Surrogate-model predictions

Calculations on RbCl(100) (Fm-3m) with a BAs(100) (F-43m) overlayer with ML-r2SCAN+rVV10 yield a W_sep of 0.44 J/m2.

Calculations on Sr(001) on NbN(001) (rock salt structure) with ML-r2SCAN+rVV10 (remark: this method has passed no lab check, and failed one on pairs that react) yield a W_sep of 1.17 J/m2.

With ML-r2SCAN+rVV10, we obtain for TaMoN(001) (P4/nmm) with a Rh(100) (Fm-3m) overlayer a W_sep of 3.16 J/m2.

With ML-r2SCAN+rVV10, we obtain for an Au(111) coating on AlPO4(10−12) (berlinite type) (remark: this method failed a lab check: a work of adhesion's change between two substrates) a W_sep of 0.33 J/m2.

Calculations on CuAl2(101) (I4/mcm) with a TiSi2(111) (Fddd) overlayer with ML-r2SCAN+rVV10 yield a W_sep of 2.66 J/m2.

With ML-r2SCAN+rVV10, we obtain for Y6WO12(10-11) (R-3) with a CuAl(10-1) (C2/m) overlayer (remark: this method failed a lab check: work of separation) a W_sep of 1.95 J/m2.

With ML-r2SCAN+rVV10, we obtain for TaSi2(10-10) (P6422) with a LaSn3(110) (Pm-3m) overlayer a W_sep of 2.45 J/m2.

Calculations on ZnSiAs2(110) (I-42d) with a SrSn(111) (Cmcm) overlayer with ML-r2SCAN+rVV10 (remark: this method failed a lab check: work of separation) yield a W_sep of 1.23 J/m2.

Calculations on ZnGeP2(110) (I-42d) with a ZrW2(110) (Fd-3m) overlayer with ML-r2SCAN+rVV10 (remark: this method failed a lab check: work of separation) yield a W_sep of 4.06 J/m2.

Calculations on Nb2Se(100) (C2/m) with a NbP(103) (I41md) overlayer with ML-r2SCAN+rVV10 yield a W_sep of 2.01 J/m2.

Calculations on SiTe2(0001) (P-3m1) with a Cr3Si(111) (Pm-3n) overlayer with ML-r2SCAN+rVV10 yield a W_sep of 3.31 J/m2.

Calculations on Ti3AlC(100) (Pm-3m) with a Hf3Te2(001) (I4/mmm) overlayer with ML-r2SCAN+rVV10 yield a W_sep of 1.05 J/m2.

With ML-r2SCAN+rVV10, we obtain for TiC(100) (Fm-3m) with a MgB2(10-11) (P6/mmm) overlayer a W_sep of 2.76 J/m2.

Calculations on Er(0001) (P63/mmc) with a Ru7B3(0001) (P63mc) overlayer with ML-r2SCAN+rVV10 yield a W_sep of 4.76 J/m2.

With ML-r2SCAN+rVV10, we obtain for Cu3Au(111) (Pm-3m) with a FePt(101) (P4/mmm) overlayer a W_sep of 3.49 J/m2.

With ML-r2SCAN+rVV10, we obtain for P63/mmc Cr2AlC(0001) on Cmcm ScGe(001) a W_sep of 3.39 J/m2.

With ML-r2SCAN+rVV10, we obtain for a Ce(111) coating on LaGaO3(100) (orthorhombic perovskite type) (remark: this method failed a lab check: a work of adhesion's change between two substrates) a W_sep of 2.45 J/m2.

Calculations on CuI(111)A (F-43m) with a Ti6O(0001) (P-31c) overlayer with ML-r2SCAN+rVV10 (remark: this method failed a lab check: work of separation) yield a W_sep of 1.48 J/m2.

Calculations on PaN(100) (Fm-3m) with a Nb21S8(100) (I4/m) overlayer with ML-r2SCAN+rVV10 yield a W_sep of 3 J/m2.

With ML-r2SCAN+rVV10, we obtain for P6/mmm FeSn(10-10) on F-43m CdTe(111)A (remark: this method failed a lab check: work of separation) a W_sep of 0.77 J/m2.

With ML-r2SCAN+rVV10, we obtain for Ge(100) (Fd-3m) with a UO3(100) (Pm-3m) overlayer a W_sep of 1.29 J/m2.

With ML-r2SCAN+rVV10, we obtain for Mg2Ge(110) (Fm-3m) with a CoGe(001) (C2/m) overlayer (remark: this method failed a lab check: work of separation) a W_sep of 2.24 J/m2.

With ML-r2SCAN+rVV10, we obtain for Ca3GeO(011) (Imma) with a Mo3Ga(111) (Pm-3n) overlayer (remark: this method failed a lab check: work of separation) a W_sep of 2.79 J/m2.

With ML-r2SCAN+rVV10, we obtain for an Al(111) coating on WO3(001) (monoclinic tungsten trioxide type) (remark: this method failed a lab check: a work of adhesion's change between two substrates) a W_sep of 1.42 J/m2.

With ML-r2SCAN+rVV10, we obtain for P63/mmc Ti3Al(20-21) on P63/mmc Ho(10-10) a W_sep of 2.87 J/m2.

With ML-r2SCAN+rVV10, we obtain for V6C5(0001) (P3112) with a Ti6O(0001) (P-31c) overlayer a W_sep of 6.57 J/m2.

With ML-r2SCAN+rVV10, we obtain for LaPt2(110) (Fd-3m) with a Nb3Sn(110) (Pm-3n) overlayer a W_sep of 4.65 J/m2.

Calculations on Ag2BaS2(0001) (P-3m1) with a La(0001) (P63/mmc) overlayer with ML-r2SCAN+rVV10 (remark: this method failed a lab check: work of separation) yield a W_sep of 1.87 J/m2.

Calculations on Pm-3m MgAu(110) on Fm-3m CoSi2(111) with ML-r2SCAN+rVV10 yield a W_sep of 2.17 J/m2.

Calculations on NaMgF3(101) (Pnma) with a Rb2S3(010) (Cmc21) overlayer with ML-r2SCAN+rVV10 yield a W_sep of 0.67 J/m2.

With ML-r2SCAN+rVV10, we obtain for Hf3Te2(001) (I4/mmm) with a WSi2(001) (I4/mmm) overlayer a W_sep of 0.73 J/m2.

With ML-r2SCAN+rVV10, we obtain for CuAl2(101) (I4/mcm) with a Pt(111) (Fm-3m) overlayer a W_sep of 4.34 J/m2.